Compound; Space group; System; Theory; Result
ZrV7Si14Hg2; Cmcm; -; ML-DFT-r2SCAN; resistivity at 300 K 46.0 μΩ cm
W; Im-3m; dilute Au solute; ML-DFT-r2SCAN; heat of solution from its element 2.01 eV